Q: What does ML-DFT (r2SCAN) give for Zn and Pd on each other's sites in Pd<sub>5</sub>Zn<sub>2</sub> (space group C2/m) (charge: 0)?
A: The energy to exchange two nearby atoms is 0.36 eV.

Q: What does ML-DFT (r2SCAN) give for Zr and Pt on each other's sites in Pt2ZrGe (space group Cmcm) (charge: 0)?
A: The energy to exchange two nearby atoms is 2.79 eV.

Task: estimate the ML-DFT (r2SCAN) result for Bi and K on each other's sites in K<sub>6</sub>Bi<sub>2</sub>O (space group R-3) (charge: 0).
Answer: energy to exchange two nearby atoms 2.07 eV

Task: estimate the ML-DFT (r2SCAN) result for Y and Pd on each other's sites in BaYIn<sub>6</sub>Sn<sub>5</sub>Pd<sub>10</sub> (space group P6<sub>3</sub>/mmc) (charge: 0).
Answer: energy to exchange two nearby atoms 2.13 eV

Q: What does ML-DFT (r2SCAN) give for Ag and Ga on each other's sites in Sr<sub>2</sub>Ag<sub>3</sub>Ga<sub>5</sub> (space group Ibam) (charge: 0)?
A: The energy to exchange two nearby atoms is 0.05 eV.

Q: What does ML-r2SCAN+rVV10 give for As and Sn on each other's sites in La4SnAs2Se (space group P2/m) (charge: 0)?
A: The energy to exchange two nearby atoms is -0.04 eV.

Task: estimate the ML-DFT (r2SCAN) result for V and Ru on each other's sites in Ti<sub>12</sub>V<sub>11</sub>RuS<sub>32</sub> (space group P3m1) (charge: 0).
Answer: energy to exchange two nearby atoms 0.16 eV

Task: estimate the ML-r2SCAN+rVV10 result for Ag and In on each other's sites in AgInTe<sub>2</sub> (space group P2<sub>1</sub>) (charge: 0).
Answer: energy to exchange two nearby atoms 0.70 eV

Task: estimate the ML-DFT (r2SCAN) result for Ga and Al on each other's sites in Ni<sub>2</sub>Al<sub>3</sub>Ga (space group Fd-3m) (charge: 0).
Answer: energy to exchange two nearby atoms 0.59 eV

Q: What does ML-DFT (r2SCAN) give for Ni and Si on each other's sites in La<sub>3</sub>Ni<sub>3</sub>Si<sub>2</sub> (space group Pnma) (charge: 0)?
A: The energy to exchange two nearby atoms is 1.17 eV.

Task: estimate the ML-r2SCAN+rVV10 result for the N–O antisite pair in C2H5TlN3O4PS (space group #2) (charge: 0).
Answer: energy to exchange two nearby atoms 0.87 eV

Task: estimate the ML-DFT (r2SCAN) result for Ta and Ni on each other's sites in Ni<sub>3</sub>(TaO<sub>4</sub>)<sub>2</sub> (space group P-1) (charge: 0).
Answer: energy to exchange two nearby atoms 1.71 eV

Task: estimate the ML-DFT (r2SCAN) result for Sc and Y on each other's sites in LaY6Sc (space group Cc) (charge: 0).
Answer: energy to exchange two nearby atoms -0.11 eV

Q: What does ML-DFT (r2SCAN) give for Ca and Sc on each other's sites in Ca<sub>4</sub>ScO(BO<sub>3</sub>)<sub>3</sub> (space group Cm) (charge: 0)?
A: The energy to exchange two nearby atoms is 1.07 eV.

Q: What does ML-r2SCAN+rVV10 give for Al and Sr on each other's sites in Sr3AlAs3 (space group Cmce) (charge: 0)?
A: The energy to exchange two nearby atoms is 3.48 eV.

Q: What does ML-DFT (r2SCAN) give for Sn and Ba on each other's sites in Ba<sub>2</sub>Sn (space group Pnma) (charge: 0)?
A: The energy to exchange two nearby atoms is 3.55 eV.

Q: What does ML-DFT (r2SCAN) give for Mg and Cu on each other's sites in MgCu<sub>3</sub>O<sub>4</sub> (space group Pmn2<sub>1</sub>) (charge: 0)?
A: The energy to exchange two nearby atoms is 0.29 eV.

Task: estimate the ML-r2SCAN+rVV10 result for Ag and Sb on each other's sites in BaSr<sub>2</sub>Ag<sub>3</sub>Sb<sub>3</sub> (space group Pm-3) (charge: 0).
Answer: energy to exchange two nearby atoms 2.38 eV

Task: estimate the ML-DFT (r2SCAN) result for Ga and Mg on each other's sites in Ag<sub>2</sub>MgGaF<sub>7</sub> weberite (charge: 0).
Answer: energy to exchange two nearby atoms 0.28 eV

Q: What does ML-DFT (r2SCAN) give for Al and Cu on each other's sites in Ir<sub>2</sub>CuAl<sub>8</sub> (space group Immm) (charge: 0)?
A: The energy to exchange two nearby atoms is 0.58 eV.

Q: What does ML-DFT (r2SCAN) give for Hf and Rh on each other's sites in HfRhIrAl (space group F-43m) (charge: 0)?
A: The energy to exchange two nearby atoms is 1.89 eV.

Task: estimate the ML-DFT (r2SCAN) result for Pt and Sc on each other's sites in ScPt (space group Cmcm) (charge: 0).
Answer: energy to exchange two nearby atoms 4.19 eV

Task: estimate the ML-DFT (r2SCAN) result for Ba and Ge on each other's sites in Ba<sub>2</sub>GeO<sub>3</sub> (space group P6<sub>3</sub>) (charge: 0).
Answer: energy to exchange two nearby atoms 3.52 eV

Q: What does ML-DFT (r2SCAN) give for Co and Ir on each other's sites in MnCo<sub>3</sub>Ir<sub>12</sub> (space group P4/mmm) (charge: 0)?
A: The energy to exchange two nearby atoms is -0.18 eV.

Q: What does ML-DFT (r2SCAN) give for Ti and Zr on each other's sites in Hf<sub>6</sub>Zr<sub>4</sub>Ti<sub>2</sub>N<sub>3</sub>O (space group P1) (charge: 0)?
A: The energy to exchange two nearby atoms is 0.01 eV.

Q: What does ML-DFT (r2SCAN) give for N and Zr on each other's sites in Zr<sub>15</sub>WO<sub>9</sub>N<sub>16</sub> (space group P1) (charge: 0)?
A: The energy to exchange two nearby atoms is 8.78 eV.

Q: What does ML-r2SCAN+rVV10 give for Zn and Sr on each other's sites in SrZnP<sub>14</sub> (space group Pnma) (charge: 0)?
A: The energy to exchange two nearby atoms is 2.36 eV.

Q: What does ML-DFT (r2SCAN) give for Au and Sr on each other's sites in SrAuGa4 (space group Cmcm) (charge: 0)?
A: The energy to exchange two nearby atoms is 2.07 eV.

Q: What does ML-DFT (r2SCAN) give for Co and Au on each other's sites in Au2CoSn (space group Imm2) (charge: 0)?
A: The energy to exchange two nearby atoms is 0.20 eV.

Q: What does ML-DFT (r2SCAN) give for Al and Mg on each other's sites in Mg3TiAl2O8 (space group I-42d) (charge: 0)?
A: The energy to exchange two nearby atoms is 0.23 eV.

Q: What does ML-DFT (r2SCAN) give for Nb and Si on each other's sites in Nb5Si3 (space group I4/mcm) (charge: 0)?
A: The energy to exchange two nearby atoms is 4.06 eV.

Task: estimate the ML-DFT (r2SCAN) result for Mg and Zr on each other's sites in Zr<sub>3</sub>Mg (space group P4<sub>2</sub>/n) (charge: 0).
Answer: energy to exchange two nearby atoms 0.56 eV